crystal, space group, theory, result
InAs(110) covered by La, -, ML-r²SCAN, interfacial energy -3.90 J m⁻²
ordered Y₃Ti₂Te₃.₅Se₀.₅, No. 162, ML-r²SCAN, electron-phonon resistivity at 300 K 117 uOhm cm